compound & theory & remark & work of separation [J/m²] \\
\hline
Al$_3$Sc (111)/YTaO$_4$ (010) (M′-fergusonite structure) & ML-r²SCAN+rVV10 & this method failed a lab check & 0.8 \\
Ca (001)/N-ended TaN (10$\bar{1}$2) (tungsten carbide structure) & ML-r²SCAN+rVV10 & this method failed a lab check & 2.2 \\
Ga (010)/Al$_2$SiO$_5$ (101) (andalusite structure) & ML-r²SCAN+rVV10 & this method failed a lab check & 0.6 \\
Cu (111)/TiAl-ended Ti$_3$AlC (001) (antiperovskite structure) & ML-r²SCAN+rVV10 & this method failed a lab check & 3.1 \\
Al (111)/CaWO$_4$ (001) (scheelite structure) & ML-r²SCAN+rVV10 & this method failed a lab check & 0.6 \\
In(101) on SnO(001) (litharge structure) & ML-r²SCAN+rVV10 & this method failed a lab check & 0.4 \\
Ag(001) on Y2Si2O7(110) (thortveitite structure) & ML-r²SCAN+rVV10 & this method failed a lab check & 0.7 \\
Au (001)/TiC (110) (rock salt structure) & ML-r²SCAN+rVV10 & this method failed a lab check & 2.9 \\
Mo(110) on WSi2(001) (molybdenum disilicide structure) & ML-r²SCAN+rVV10 & this method failed a lab check & 4.7 \\
CuAu(101) on LiYF4(101) (scheelite structure) & ML-r²SCAN+rVV10 & this method failed a lab check & 0.4 \\
CuPd (110)/Ru-ended RuSi (111) (caesium chloride structure) & ML-r²SCAN+rVV10 & this method failed a lab check & 3.5 \\
Cu (001)/MoO$_3$ (100) (molybdite structure) & ML-r²SCAN+rVV10 & this method failed a lab check & 1.0 \\
V (110)/OsB$_2$ (210) (ruthenium diboride structure) & ML-r²SCAN+rVV10 & this method failed a lab check & 5.0 \\
Mo(110) on BaO-ended BaZrO3(001) (cubic perovskite structure) & ML-r²SCAN+rVV10 & this method failed a lab check & 0.9 \\
Ag (111)/InTaO$_4$ ($\bar{1}$11) (wolframite structure) & ML-r²SCAN+rVV10 & this method failed a lab check & 0.8 \\
Ag (111)/ZnTiO$_3$ (10$\bar{1}$4) (ilmenite structure) & ML-r²SCAN+rVV10 & this method failed a lab check & 0.8 \\
Ca (001)/MgSiN$_2$ (010) (β-NaFeO2 structure) & ML-r²SCAN+rVV10 & this method failed a lab check & 1.5 \\
Fe (110)/B-ended NbB$_2$ (0001) (aluminium diboride structure) & ML-r²SCAN+rVV10 & this method failed a lab check & 4.9 \\
Rh(001) on Ta-ended Ta2B(001) (CuAl2 structure) & ML-r²SCAN+rVV10 & this method failed a lab check & 6.3 \\
Au(111) on TiO2-ended BaTiO3(001) (cubic perovskite structure) & ML-r²SCAN+rVV10 & this method failed a lab check & 0.9 \\
Au(001) on LaInO3(010) (orthorhombic perovskite structure) & ML-r²SCAN+rVV10 & this method failed a lab check & 1.6 \\
CuZn (110)/Ni$_2$Si (210) (Co2Si structure) & ML-r²SCAN+rVV10 & this method failed a lab check & 3.2 \\
CuAu (101)/Ga-ended Ti$_2$GaC (0001) (211 MAX structure) & ML-r²SCAN+rVV10 & this method failed a lab check & 2.7 \\
Cu (001)/SiO$_2$ (100) (rutile structure) & ML-r²SCAN+rVV10 & this method failed a lab check & 0.4 \\
Ir (111)/Mo$_2$C (111) (ζ-Fe2N structure) & ML-r²SCAN+rVV10 & this method failed a lab check & 4.2 \\
Cu (111)/PdSi (111) (MnP structure) & ML-r²SCAN+rVV10 & this method failed a lab check & 2.9 \\
Ir (001)/PbF$_2$ (110) (fluorite structure) & ML-r²SCAN+rVV10 & this method failed a lab check & 0.9 \\
Y (0001)/LaAlO$_3$ (11$\bar{2}$0) (rhombohedral perovskite structure) & ML-r²SCAN+rVV10 & this method failed a lab check & 1.9 \\
Ag(111) on AlN(11−20) (wurtzite structure) & ML-r²SCAN+rVV10 & this method failed a lab check & 1.2 \\
Mo (110)/ScPO$_4$ (100) (zircon structure) & ML-r²SCAN+rVV10 & this method failed a lab check & 1.1 \\
Os (0001)/BaF$_2$ (111) (fluorite structure) & ML-r²SCAN+rVV10 & this method failed a lab check & 0.6 \\
AgMg(110) on YTaO4(010) (M′-fergusonite structure) & ML-r²SCAN+rVV10 & this method failed a lab check & 0.7 \\